# Properties predicted by machine learning

ML-HSE06 hybrid DFT run on B2BiBrO4 (I4/mcm) finished: electronic dielectric constant = 4.06